Estimates from a network trained on simulations for materials that may not exist.

When the Ge0.875Sn0.125/Si0.625Ge0.375 heterojunction, strained to Si0.75Ge0.25 (001) is calculated with ML-HSE06 with spin–orbit coupling (remark: this method failed a lab check), the electron barrier from the first layer into the second is -0.14 eV.
When W21.4Pb7.1O71.4 glass is calculated with ML-r2SCAN+rVV10 (remark: a learned potential made the glass), the density is 6.50 g/cm³.
When Sb on Te's site in Ge(TeO3)2 (P21/c) is calculated with ML-HSE06 (remark: further charges may be stable), the transition level above valence band (+1/0) is 1.20 eV.
We ran ML-r2SCAN on PtIr2OsP4Se4 (P1, triclinic) (temperature: 300) and found that its mean lattice thermal conductivity with one isotope of each element at 300 K by the Boltzmann equation in r2SCAN is 27.4 W/(m K).
When Ag and In on each other's sites in SmAg2In (Pmma) (charge: 0) is calculated with ML-r2SCAN, the energy to exchange two nearby atoms is 0.40 eV.
When the potassium niobate/silver niobate heterojunction, strained to BaZr0.75Sn0.25O3 (001) is calculated with an ML model of a dielectric-dependent hybrid with spin–orbit coupling (remark: this method failed a lab check), the hole barrier from the first layer into the second is -0.31 eV.
When silver vacancy hopping in Ag2SiS3 (Cmc2_1, orthorhombic) (ion charge: 1, path: the easiest) is calculated with ML-r2SCAN on a learned potential's paths, the migration barrier is 0.20 eV.
When Ti5W4Al (R-3) is calculated with ML-r2SCAN, the formation energy is -0.08 eV/atom.
When Pb10H7NO2 (P1) is calculated with ML-HSE06, the estimated band gap is 0.06 eV.
We ran ML-HSE06 on CsRbMgPb (P2_1/m, monoclinic) and found that its electronic permittivity is 9.8.
We ran ML-r2SCAN+rVV10 on Ge21.5Mg20.7O46.3N11.6 glass (remark: a learned potential made the glass) and found that its formation energy is -1.95 eV/atom.
We ran ML-r2SCAN on amorphous La52Si29Y14Ti5 oxynitride with 31% N (remark: a learned potential made the glass) and found that its formation energy is -2.81 eV/atom.
We ran ML-r2SCAN on amorphous hafnium oxide with a crystalline SbTiC2 overlayer (remark: a learned potential made the glass; this method failed a lab check) and found that its effective work function is 4.36 eV.
When Co3Ni21Sb2As4 (Pm-3m, cubic) is calculated with ML-r2SCAN, the plasma frequency is 2.34 eV.
We ran ML-r2SCAN on AuInAs (C2, monoclinic) (remark: without LO-TO splitting) and found that its highest zone-center phonon frequency is 210 cm-1.
When the cubic calcium fluoride (111)/zinc bromide (0001) [R-3m] heterojunction, lattice match 2 is calculated with ML-r2SCAN+rVV10 with HSE06 band edges, the valence offset (film less substrate) is -1.75 eV.
We ran ML-r2SCAN+D3 on GaTeSe glass (atomic ratio Ga:Te:Se = 15:15:70) (remark: a learned potential made the glass) and found that its estimated gap without tail states is 1.14 eV.
We ran ML-G0W0 with spin-orbit coupling on Ra3(BO3)2 (R-3c, rhombohedral) and found that its estimated band gap is 5.98 eV.
When K0.5Na0.5TaO3/LaAl0.25Lu0.75O3 on SrZr0.5Hf0.5O3(001) is calculated with an ML model of a dielectric-dependent hybrid with spin–orbit coupling (remark: this method failed a lab check), the electron barrier from the first layer into the second is 3.00 eV.
We ran ML-r2SCAN+rVV10 on hexagonal beryllium oxide (0001)B deposited on monoclinic magnesium metavanadate (001) (remark: this method failed a lab check) and found that its work of separation is 1.32 J/m².
We ran ML-r2SCAN on Zr3Ni4Zn2Sb2 (I-42m, tetragonal) (remark: without LO-TO splitting) and found that its highest zone-center phonon frequency is 253 cm-1.
When NaLi2Mg6Ga3Te12 (P1, triclinic) (temperature: 300) is calculated with ML-r2SCAN+rVV10, the mean lattice thermal conductivity with one isotope of each element at 300 K by the Boltzmann equation in r2SCAN is 2.68 W/(m K).
When Bi2ZnV2O9 (Cmc2_1, orthorhombic) is calculated with ML-HSE06, the electronic permittivity is 5.16.
When Cl on O's site in Ba2InGaO5 (Imma) is calculated with ML-HSE06 (remark: further charges may be stable), the transition level above valence band (+1/0) is 2.87 eV.